Machine-learning estimates (not simulated directly).

formula, symmetry, functional, elastic stiffness C11 [GPa]
Ag3(BF4)Te, #215, ML-r2SCAN+rVV10, 69
MnRh5P, #111, ML-r²SCAN, 332
Mg12Sc8NiRh12Se, Im-3m, ML-r²SCAN, 158
La3YMgZnIr, #1, ML-r²SCAN, 68
TaSbO4, #12, ML-r2SCAN+U, 147
SrCoSb, #139, ML-r2SCAN+rVV10, 102
Sr3Ir4Ge4, #217, ML-r²SCAN, 187
MoNi14Si, #47, ML-r²SCAN, 333
SrCuAs2O7, #14, ML-r²SCAN, 111
BiWBO6, #14, ML-r²SCAN, 154
Sr2NiTaO6, #87, ML-r2SCAN+U, 259
ordered Ti1.5Zr3.5Ta, #71, ML-r²SCAN, 162
LiTi8Ni2Ag, P4/mmm, ML-r²SCAN, 205
Ti10Al3As2Pb3, Amm2, ML-r²SCAN, 206
BaAgAuGeS4, #5, ML-r2SCAN+rVV10, 71
Y3Mg3Ir2Pt, #189, ML-r²SCAN, 134
Ce2CuNiS5, #227, ML-r²SCAN, 121
CsAgCrF6, Pnma, ML-r²SCAN, 47
YRhAg, Cmcm, ML-r²SCAN, 149
Ta8Zn2Fe6CN3, #160, ML-r²SCAN, 418
Ca2Mg3Ga5, #115, ML-r²SCAN, 86
Ti24Fe2Au9, P6/mmm, ML-r²SCAN, 240
Mg2MnPuO6, #146, ML-r2SCAN+U, 289
MgScTa2N4, #164, ML-r²SCAN, 548
Y2AgGa2, C2/m, ML-r²SCAN, 136
Cs3AmCd2Te6, #166, ML-r2SCAN+rVV10, 43
La2In4AlGe3, #115, ML-r²SCAN, 76
Rh2In2Ga, #127, ML-r²SCAN, 211
SrCuScS3, #63, ML-r²SCAN, 150
La6Rh4Pd, #123, ML-r²SCAN, 99
Sn5TeO4, #79, ML-r2SCAN+rVV10, 78
AlPt2Zn, #123, ML-r²SCAN, 324